Machine-learning estimates, not calculations

| Crystal | Functional | Remark | W_sep [J m-2] |
|---|---|---|---|
| Pm-3m NbIr3(111) on Pnna BiNbO4(010) | estimated r2SCAN+rVV10 | this method failed a lab check: work of separation | 1.61 |
| tetragonal In(110) deposited on hexagonal InGaO3(0001) | estimated r2SCAN+rVV10 | this method failed a lab check: work of separation | 1.14 |
| monoclinic Co2Al9(001) deposited on rhombohedral CuGaO2(01-12) | estimated r2SCAN+rVV10 | this method failed a lab check: work of separation | 1.81 |
| orthorhombic Mg2PN3(100) deposited on rhombohedral La4Ti3O12(01-12) | estimated r2SCAN+rVV10 | - | 1.68 |
| Pm-3m SrMg(110) on Fm-3m KBr(110) | estimated r2SCAN+rVV10 | this method failed a lab check: work of separation | 0.38 |
| Fm-3m Fe3Al(100) on P41212 Ti5Si4(001) | estimated r2SCAN+rVV10 | - | 4.32 |
| trigonal Zr5Te6(10-10) deposited on orthorhombic BaZnF4(110) | estimated r2SCAN+rVV10 | this method failed a lab check: work of separation | 0.75 |
| monoclinic ScTaO4(110) deposited on cubic UO3(110) | estimated r2SCAN+rVV10 | - | 1.21 |
| Zr(0001)/orthorhombic perovskite-type YAlO3(010) interface | estimated r2SCAN+rVV10 | this method failed a lab check: a work of adhesion's change between two substrates | 3.09 |
| orthorhombic Ba2In2O5(100) deposited on orthorhombic MoO3(100) | estimated r2SCAN+rVV10 | - | 0.45 |
| cubic InAs(110) deposited on cubic InP(100) | estimated r2SCAN+rVV10 | - | 0.88 |
| cubic HfIr3(111) deposited on trigonal Ba5Ta4O15(0001) | estimated r2SCAN+rVV10 | this method failed a lab check: work of separation | 1.29 |
| orthorhombic RuSb2(010) deposited on hexagonal AlN(10-10) | estimated r2SCAN+rVV10 | - | 1.29 |
| hexagonal Ru(10-10) deposited on trigonal La2O3(01-11) | estimated r2SCAN+rVV10 | this method failed a lab check: work of separation | 1.61 |
| Sr(001)/K-terminated cubic perovskite-type KMgF3(001) interface | estimated r2SCAN+rVV10 | this method failed a lab check: a work of adhesion's change between two substrates | 0.2 |
| cubic ScS(100) deposited on cubic MgAu(110) | estimated r2SCAN+rVV10 | - | 1.03 |